La6BiSe3S2 in C2/m by ML-DFT-r2SCAN -> rms electron group velocity at EF 4.55 ×10⁵ m/s
Rb2SrNpTe4 in P2/m by ML-r2SCAN+rVV10 -> formation energy per atom including spin-orbit coupling -1.45 eV/atom
V2Ru3Si2 in R3m by ML-DFT-r2SCAN -> ε2 at 2 eV excluding the intraband (Drude) term 38.0
ZnSiMo(PO4)3 in R3c by ML-r2SCAN+U -> C12 99 GPa
Ca10Y3Mg9Ga4Ag4 in Immm by ML-DFT-r2SCAN -> imaginary dielectric function ε2(633 nm) 13.6
Ag2Sb2H4C2SeS3 in C2/m by ML-DFT-r2SCAN -> estimated bandgap volume deformation potential αV 2.09 eV
Ni2InGe2 in P-3m1 by ML-DFT-r2SCAN -> ratio of bulk to shear moduli (K/G) 3.27
Rb3Ge3P7S25 in P63, neutral Rb vacancy, Rb-rich by ML-r2SCAN+rVV10 -> unrelaxed formation energy E_f 4.65 eV
In0.1875Ga0.8125As0.1875P0.8125/InGaP (In fraction 0.0625) heterojunction, pseudomorphic on GaAs(110) by ML-HSE06+SOC -> estimated energy gap of the second layer 1.76 eV
Sr2Y2Mg7Pd in P-3m1 by ML-DFT-r2SCAN -> g(EF) 0.686 per eV per atom
Sr4NbGa4Pt5 in P4/mmm by ML-DFT-r2SCAN -> reflectivity for light of wavelength 650 nm 56.0 %
K2CaPbO4 in P2/m by ML-DFT-r2SCAN -> estimated Eg^dir 1.85 eV
Rb2ThBr2Cl4 in I4/mmm by ML-DFT-HSE06 -> estimated Eg^dir 5.96 eV
Y8GeTe7As4P3 in R-3m by ML-r2SCAN+rVV10 (remark: probably metallic, and in good metals electrons carry most of the heat) -> minimum lattice contribution to the thermal conductivity 0.537 W m⁻¹ K⁻¹
Tl2PbCaO6 in R3 by ML-r2SCAN shifted to the HSE06 gap -> direct absorption edge (α = 10 μm⁻¹) 2.67 eV
Ta5V6BRu9Rh6 in Cmcm by ML-DFT-r2SCAN -> highest plasma frequency ωp in any direction 3.86 eV